Estimated by a model fitted to DFT

According to ML-r2SCAN, Zr migration by the interstitial mechanism in GaN in P63mc (wurtzite, charge 0) has a migration barrier of 1.67 eV.
At the ML-predicted HSE06 level, C replacing a P atom next to a Fe_i interstitial in ZB InP shows a complex binding energy for total charge +1 of 1.14 eV.
At the estimated HSE06 level, an extra K atom between lattice sites in the first coordination shell of a vacancy left by a missing Se atom in 2H-WSe2 shows a complex binding energy for total charge +1 of 0.4 eV.
According to surrogate HSE06, the Ca_Zr-K_i complex in monoclinic ZrO2 in P21/c has a charge-conserving binding energy for Ca_Zr(-2) + K_i(+1) → Ca_Zr–K_i(-1) of 0.72 eV.
According to ML-predicted HSE06, Cl at a Si site next to a Cr interstitial in c-Si (remark: shallow levels aren't counted) has a transition level below conduction band (+2/+1) of 0.98 eV.
According to ML-estimated HSE06, a complex of Cd replacing an Al atom and Re in place of one Al atom in zinc-blende AlAs (remark: shallow levels aren't counted) has a transition level below conduction band (0/-1) of 0.75 eV.
At the ML-estimated HSE06 level, Ca on Zn's site next to interstitial K in crystalline InGaZnO4, with Ga and Zn ordered in rows shows a stabilization energy of the pair in Ca_Zn(0) + K_i(+1) → Ca_Zn–K_i(+1) of 0.09 eV.
According to estimated r2SCAN, S on interstitial sites, q = 0 in La2O3 in P-3m1 (hexagonal) has a kinetic barrier to long-range diffusion of 0.89 eV.
At the estimated HSE06 level, Se on the O sublattice in the first coordination shell of an extra Cu atom between lattice sites in bixbyite In2O3 shows a binding energy (positive if they attract) (Se_O(+2) + Cu_i(+3) → Se_O–Cu_i(+5)) of -1.09 eV.
At the surrogate HSE06 level, a complex of a single Ga atom replacing Al and La occupying one Al site at nearest-neighbour separation in α-Al2O3 (remark: shallow levels aren't counted) shows a +2/+1 level, VBM-referenced of 0.35 eV.
According to estimated HSE06, the Se_O substitutional defect and Sr at a site normally held by Hf on neighbouring sites in HfO2 in Pca21 (remark: shallow levels aren't counted) has an energy of the 0/-2 transition above the valence band top of 2.3 eV.
According to ML-predicted HSE06, gallium substituting for silicon next to a chromium interstitial in α-quartz SiO2 has a binding energy (positive if they attract) (Ga_Si(-1) + Cr_i(+2) → Ga_Si–Cr_i(+1)) of 3.03 eV.